Estimated by a model fitted to DFT

{"compound": "tetragonal AuI(001)/6H SiC(10-10) interface", "method": "ML-r2SCAN+rVV10", "work of separation [J/m²]": 0.84}
{"compound": "Fm-3m Ir(111) on Cmmm CdUO4(010)", "method": "ML-r2SCAN+rVV10", "remark": "this method failed a lab check: work of separation", "work of separation [J/m²]": 1.32}
{"compound": "Zr(0001) bonded to tugarinovite-type WO2(100)", "method": "ML-r2SCAN+rVV10", "remark": "this method has passed no lab check, and failed one on pairs that react", "work of separation [J/m²]": 3.4}
{"compound": "hexagonal Ru(10-10)/cubic TbHg(100) interface", "method": "ML-r2SCAN+rVV10", "work of separation [J/m²]": 4.09}